Estimates, from a fitted model

# ML-estimated thermal conductivity [W/(cm K)]; ML-estimated bulk modulus [gigapascals]; ML-estimated heat of formation [eV atom⁻¹]; ML-estimated Debye temperature θ_D [K]
Fe3AlSb3: 0.0352 66 -0.12 270
K0.74Li0.26AuS5 (Ibam): 0.0112 19 -0.33 180
Ag2NdP2: 0.127 80 -0.67 270
Te0.97Se0.03: 0.0143 20 -0.02 150
Mg0.79Cu0.21Sn2O5: 0.109 180 -2.1 530
K2SiP2 (#72): 0.0241 25 -0.62 260
BeAl1.96Cr0.04O4 (#62): 0.254 240 -3.4 1000
Tm0.001Zn1.5Mo0.499O4 (#12): 0.0212 66 -1.4 330